1. Ca1 Cu6 Hg1 O32 W8 (C2): ML-HSE06, on the structure from r2SCAN+U electronic part of the relative permittivity (ε_el) 4.55
2. F6 Sn2 Zn1 (P21/c): ML-r2SCAN meta-GGA electronic part of the relative permittivity (ε_el) 2.68
3. C7N2S2F5 (C2/c): ML-HSE06 hybrid DFT electronic part of the relative permittivity (ε_el) 3.41
4. Cs3 Pt1 Rb1 Te1 (Pmn21): ML-r2SCAN meta-GGA electronic part of the relative permittivity (ε_el) 4.50
5. Ge2 S4 Se1 (Pnna): ML-r2SCAN meta-GGA ε_∞ (r2SCAN) 5.11
6. N2 S1 Sc4 Te2 (C2/m): ML-HSE06 hybrid DFT electronic part of the relative permittivity (ε_el) 8.4
7. Be1 La3 S7 Sb1 (P21): ML-r2SCAN and r2SCAN+rVV10 electronic part of the relative permittivity (ε_el) 6.80
8. Ra5Cd5As2P3H5 (P21): ML-r2SCAN meta-GGA ε_∞ (r2SCAN) 7.89
9. K1 S4 Sn1 Y1 (P21): ML-HSE06 hybrid DFT electronic part of the relative permittivity (ε_el) 4.44
10. In2 Se4 Sr1 (I422): ML-HSE06 hybrid DFT electronic part of the relative permittivity (ε_el) 6.05
11. Al1 As1 Ga1 P1 (R3m): ML-r2SCAN meta-GGA ε_∞ (r2SCAN) 9.1
12. BaSrCa2Sb2O (I4mm): ML-r2SCAN and r2SCAN+rVV10 electronic part of the relative permittivity (ε_el) 7.59
13. Cu1 Se4 Tl1 (Pna21): ML-HSE06, on the structure from r2SCAN+rVV10 electronic part of the relative permittivity (ε_el) 9.9
14. Rb1 Te2 Y1 (P63/mmc): ML-r2SCAN meta-GGA ε_∞ (r2SCAN) 5.69
15. Bi2 Ca1 O9 Sr3 (P-1): ML-HSE06 hybrid DFT electronic part of the relative permittivity (ε_el) 4.07
16. Bi2 O30 Se3 U6 Y4 (P-1): ML-HSE06 hybrid DFT electronic part of the relative permittivity (ε_el) 4.27